Estimates from a network trained on simulations for materials that may not exist (not first-principles results).

[ML-DFT (r2SCAN)] Cu1 Hf1 Si1 (Pnma): mean linear CTE at 300 K = 8.9 10⁻⁶/K